Machine-learning estimates, not calculations

When In-vacancy-assisted migration of In-site Mn in zinc-blende InP (F-43m, No. 216) (1- charge state) is calculated with ML-r2SCAN, the migration barrier is 1.9 eV. We ran estimated r2SCAN on migration of the Bi interstitial in zinc-blende ZnSe (F-43m, No. 216) (1- charge state) and found that its migration barrier is 0.97 eV. We ran surrogate r2SCAN on Sc-vacancy-assisted migration of Sc-site Cu in bixbyite Sc2O3 (Ia-3, No. 206) (4- charge state) and found that its migration barrier is 2.27 eV. When N-vacancy-assisted migration of N-site Cl in zinc-blende BN (F-43m, No. 216) (1- charge state) is calculated with estimated HSE06, the migration barrier is 7.59 eV. When migration of the B interstitial in β-Ga2O3 (C2/m, No. 12) (1+ charge state) is calculated with ML-estimated r2SCAN, the migration barrier is 1.19 eV. When migration of the Ga interstitial in monoclinic ZrO2 (P21/c, No. 14) (1- charge state) is calculated with ML-predicted r2SCAN, the migration barrier is 2.05 eV. When migration of the Au interstitial in rhombohedral LaAlO3 (R-3c, No. 167) (1- charge state) is calculated with estimated r2SCAN, the migration barrier is 1.11 eV. When Zn-vacancy-assisted migration of Zn-site Ti in zinc-blende ZnTe (F-43m, No. 216) (neutral charge state) is calculated with estimated r2SCAN, the migration barrier is 1.38 eV.